| formula | space group | theory | interband ε2 (3 eV) |
|---|---|---|---|
| CoCu$_{7}$Te$_{5}$Au$_{3}$ | I-42m, #121 | ML-r2SCAN | 10.6 |
| Ba7CaLa3Ag2 | Cmmm | ML-r2SCAN | 4.80 |
| ScGeSnN | P6$_{3}$mc, #186 | ML-r2SCAN | 14.5 |
| AcMn12Bi3O4 | Pm-3m | ML-r2SCAN+rVV10 | 11.6 |
| YNiTa | I4mm, #107 | ML-r2SCAN | 14.7 |
| CaScV9Zn5Pd2 | I-4m2 | ML-r2SCAN | 16.3 |
| Sr2Mg2Bi | P4/mbm | ML-r2SCAN+rVV10 | 9.6 |
| SrCa$_{2}$Ag$_{2}$ | P4/mbm, #127 | ML-r2SCAN | 2.79 |
| ScCu$_{6}$Al$_{6}$ | Immm, #71 | ML-r2SCAN | 18.0 |
| YAl$_{4}$Fe$_{5}$ | P4/mmm, #123 | ML-r2SCAN | 11.9 |
| Y3Rh4Ge4 | Immm | ML-r2SCAN | 10.9 |
| ScNbN$_{2}$ | Pnma, #62 | ML-r2SCAN | 8.1 |
| LaMnFe$_{2}$ | P4/mmm, #123 | ML-r2SCAN | 12.8 |
| MgPAu$_{6}$ | Cmc2$_{1}$, #36 | ML-r2SCAN | 11.8 |
| BaAuZr2Ge | I4mm | ML-r2SCAN | 11.4 |
| ordered Mg$_{0.5}$Zn$_{1.5}$Al | P4/mmm, #123 | ML-r2SCAN | 8.9 |